Machine-learning estimates for possibly hypothetical materials (not first-principles results).

Compound	Symmetry	Method	Remark	Estimated bandgap energy [eV]
Li5AlS4	Pmmn	ML-HSE06	-	4.74
C16H12MgN10O6	No. 2	ML-HSE06	-	3.68
barium iron fluoride BaFe2F7	No. 14	ML-HSE06	-	1.36
KGd2CuSe4	Cmcm	ML-HSE06	-	1.69
RaSm2TaGeO8	No. 62	ML-G0W0 with spin-orbit coupling	4f levels left out	3.96
potassium mercury hydride K2Hg3H8	No. 14	ML-HSE06	-	3.01
NaSi3BSb4	No. 12	ML-HSE06	-	1.19
strontium nickel phosphide SrNi6P2	No. 65	ML-HSE06	-	0.00
Ca23RaGe4O32	No. 65	ML-HSE06	-	4.09
tantalum niobium oxide TaNbO4	No. 88	ML-DD-r2SCANH with spin-orbit coupling	-	1.36
Sc2HfPt3SnSb2	P-4m2	ML-HSE06	-	0.96
Ca6N3I2Cl	No. 164	ML-GW (G0W0@r2SCAN)	-	3.81
palladium tantalum oxide PdTa2O7	No. 52	ML-HSE06	-	2.17
barium nickel niobate	No. 194	ML-HSE06	-	4.32
RbCu2I3	Cmcm	ML-HSE06	-	3.41
silver gallium aluminum telluride Ag2GaAlTe4	No. 82	ML-GW (G0W0@r2SCAN)	-	1.72
Al8Cr3Te16	P-3m1	ML-HSE06	-	0.03
Hg7Cd8RuTe8S8	P1	ML-HSE06	-	0.41
lithium orthothiostannate	No. 41	ML-HSEsol	-	3.61
magnesium mercury telluride Mg2HgTe3	No. 156	ML-HSE06	-	1.44
LaCoSeO6	No. 149	ML-GW (G0W0@r2SCAN)	-	3.56
intermetallic Ni2Zn2Ga	No. 12	ML-HSE06	-	0.00
Ag8OF6	No. 8	ML-HSE06	-	1.01
potassium scandium plutonium bromide KScPuBr6	No. 163	ML-HSE06	-	1.01